compound, space group, theory, result
V6CoPd, P4/mmm, "ML-r2SCAN, quasi-harmonic to first order", mean linear thermal expansion at 300 K by r2SCAN 7.8 10⁻⁶/K
Rb2CdBr3F, Immm, ML-r2SCAN+rVV10, mean electron mass 0.41 m_e
Sc4AuSbO, Cmcm, ML-r²SCAN, bulk modulus 101 GPa
cubic TlTaS₃, "Pm-3m, #221", ML-r2SCAN+rVV10, bulk modulus 85 GPa
orthorhombic Li₄Ho₂AlGaO₈, "Imm2, #44", ML-r2SCAN+U, mean electron mass 0.49 m_e
(001) orthorhombic MnPd₃In₂ surface, "Pnma, #62", ML-r²SCAN, work function 4.40 eV
orthorhombic LiAgRe₂O₈, "Pmn2₁, #31", ML-r²SCAN, static permittivity 6.9
cubic TaAlSi₃₀C₃₂, "P-43m, #215", ML-r2SCAN+rVV10, shear modulus 195 GPa